Machine-learning estimates, not calculations

According to ML-estimated r2SCAN+rVV10, TiC(100) on a PdTe2(0001) substrate has a work of separation of 0.81 J/m².

According to ML-estimated r2SCAN+rVV10, ScNi2(111) on a Ga(111) substrate has a work of separation of 3.4 J/m².

At the ML-estimated r2SCAN+rVV10 level, Ni2Si(001) on a PbSe(110) substrate (remark: this method failed a lab check: work of separation) shows a work of separation of 1.53 J/m².

At the ML-estimated r2SCAN+rVV10 level, TbZn(111) on a TiGa3(101) substrate shows a work of separation of 2.93 J/m².

According to ML-estimated r2SCAN+rVV10, ZrRh3(100) on a TiSi2(111) (Fddd) substrate has a work of separation of 5.02 J/m².

According to ML-estimated r2SCAN+rVV10, Pt(111) on a Ta2C(0001) substrate has a work of separation of 6.17 J/m².

At the ML-estimated r2SCAN+rVV10 level, Pm-3m NdHg(111) on Pmn21 WTe2(001) shows a work of separation of 1.16 J/m².

According to ML-estimated r2SCAN+rVV10, Ni(110) on a SrNb4O6(001) substrate has a work of separation of 1.77 J/m².

At the ML-estimated r2SCAN+rVV10 level, Fm-3m HfN(100) on P63/mmc PdTe(10-11) shows a work of separation of 1.86 J/m².

At the ML-estimated r2SCAN+rVV10 level, NbSi2(0001) on an Au(110) substrate shows a work of separation of 2.79 J/m².

At the ML-estimated r2SCAN+rVV10 level, HfSiO4(100) on a GdInO3(10-10) substrate shows a work of separation of 2.05 J/m².

At the ML-estimated r2SCAN+rVV10 level, WC(10-11) on a TiAl3(112) substrate shows a work of separation of 3.73 J/m².